These calculated values have been blurred a little, so none is exact

* SiC, N_Si + V_Si complex with charge +1, 4H: approximate r2SCAN (remark: In r2SCAN a form with the empty site further from the guest, or the host further rearranged, lies up to 0.9 eV below the lowest compact form; In r2SCAN the search met a form with two or more host atoms on other elements' sites, 7.3 eV under the path's top; The program warned of excitonic_instability at the lowest form or on the highest hop, so an electronic state may not be the lowest; At the highest saddle the closed shell isn't the lowest electronic state) migration barrier (within the (0 0 1) plane) 6.49 eV
* HfZrO4 (space group Pc), Mg substituting for Hf next to F at a site normally held by O, an ordered alloy: approximate HSE06 (remark: the host may rearrange around F_O–Mg_Hf(+1)) transition level above valence band (+1/-1) 1.21 eV
* zircon-type HfSiO4, nearest-neighbour configuration of the F-on-O substitution and the N_O substitutional defect: approximate HSE06 (remark: F_O–N_O(+5) may not be converged; the host may rearrange around F_O–N_O(+5)) defect-pair binding energy for F_O(+1) + N_O(+4) → F_O–N_O(+5) -1.11 eV
* α-Al2O3, Hf on Al's site: approximate HSE06 CBM-referenced depth of ε(+1/0) 1.44 eV
* quartz (SiO2) (space group P3221), one N atom in place of a host O atom and S substituting for O on neighbouring sites: approximate HSE06 0/-1 level, VBM-referenced 3.26 eV
* hexagonal La2O3 (space group P-3m1), O interstitial immediately neighbouring the F_O substitutional defect: approximate HSE06 (remark: the host may rearrange around F_O–O_i(0); a level of F_O(0) may be missing) binding energy (positive if they attract) (between neutral defects) 2.38 eV
* monoclinic ZrO2 (space group P21/c), Cl_O substitutional defect with an extra F atom between lattice sites as its nearest neighbour: approximate HSE06 (remark: the host may rearrange around F_i(0); F_i can rearrange into a lower defect) binding energy (positive if they attract) (between neutral defects) 3.96 eV
* monoclinic HfO2, C_O-Nb_Hf complex: approximate HSE06 -2/-3 thermodynamic level below the CBM 0.12 eV
* InGaZnO4 (space group P2/m), substitutional Al on the Ga site next to the F interstitial, an ordered alloy: approximate HSE06 (remark: Al_Ga–F_i can rearrange into a lower defect; F_i can rearrange into a lower defect) binding energy of the pair in charge state +2 0.33 eV
* diamond cubic Si (space group Fd-3m), B_Si substitution paired with a Zn atom occupying a Si site: approximate HSE06 binding energy of the neutral pair 0.7 eV
* bixbyite Y2O3, oxygen vacancy: approximate HSE06 ε(0/-1) − E_V 5.09 eV